Approximate values from a learned model for real and hypothetical materials (not calculations):

formula	space group	case	theory	remark	result
Al0.875Ga0.125As0.0625P0.9375/Al0.1875Ga0.8125P heterostructure (substrate: GaAs(001))	-	-	ML-HSE06 + spin-orbit coupling	this method failed a lab check	valence-band edge of Al0.875Ga0.125As0.0625P0.9375 above that of Al0.1875Ga0.8125P -0.40 eV
ZrZn35O36	P3m1	-	ML-r2SCAN	-	G 42.9 GPa
In4ScLiS8	R3m	H at an interstitial site (H(i))	an ML model of the study of a defect (r2SCAN, against HSE06's band edges)	further charges may be stable	E_f(defect) at E_F = (E_V + E_C)/2 for the most favorable chemical potentials 0.46 eV
Ag3Au4Ge	Pmm2	-	ML-r2SCAN	-	estimated VBM–CBM gap 0.00 eV
Au(001) deposited on AlN(10−10)	-	-	ML-r2SCAN+rVV10 with HSE06 band edges	-	electron Schottky barrier 3.43 eV
NaScZr2O6	R-3	-	ML-r2SCAN	-	bulk modulus B 78 GPa
Ga3MnSb3Se	R3m	-	ML-HSE06	-	estimated VBM–CBM gap 0.92 eV
MnTeO3	P21/c	-	ML-HSE06	-	ε_inf 3.88
AgMg(110) on GeO2(110) (rutile structure)	-	-	ML-r2SCAN+rVV10 with HSE06 band edges	-	electron Schottky barrier 0.43 eV
Mn3Be4Si2Pt (10-12)	P6/mmm	-	an ML model of the study of adsorption in HSE06+D4 (starting from r2SCAN's structures)	-	HSE06+D4 adsorption energy of oxygen -1.85 eV
VPaPb2O6	P2_1/c	-	ML-r2SCAN	-	m_h 4.2 mₑ
Ti5CIr4	R-3m	-	ML-r2SCAN+rVV10	-	formation energy per atom -0.90 eV/atom
Ni2Ti13	P-1	-	ML-r2SCAN+rVV10	-	estimated VBM–CBM gap 0.00 eV
Ru6Mg8Tb3	P6/mmm	Mg_Tb + Tb_Mg antisite pair, charge: 0	ML-r2SCAN	-	formation energy of a close antisite pair 0.69 eV
Ba12SrCa6	R-3	-	ML-r2SCAN	-	G 5.8 GPa
Pt3Sn/InAlP2(110) interface	-	-	ML-r2SCAN	-	interfacial energy -0.03 J/m^2
V4LiO10	Pm	-	ML-r2SCAN	-	average electron effective mass 4.4 mₑ
amorphous As26Ge16Ga9S49	-	-	ML-r2SCAN+D3	a learned potential made the glass	estimated E_g (without band tails) 1.80 eV
CoGa2O4	Fd-3m	(100) surface, from the bulk band edges	ML-HSE06	-	ionisation energy 6.56 eV
C12H13BrO3	P2_1	Br_H + H_Br antisite pair, charge: 0	ML-r2SCAN	-	formation energy of a close antisite pair 2.37 eV
CrMn7Si16O40	P1	-	ML-r2SCAN+U+rVV10	-	m_h 23.5 mₑ
ZnLa2Ge2	Cmc2_1	-	ML-r2SCAN+rVV10	-	bulk modulus B 66 GPa
HfSO4 (0 1 1)	P-1	from the bulk band edges	ML-r2SCAN+rVV10	-	ionisation energy 7.47 eV
MgBiS (1 -1 0)	P1	-	an ML model of the study of adsorption in HSE06+D4 (starting from r2SCAN's structures)	-	E_ads of HCOO (HSE06+D4) -2.13 eV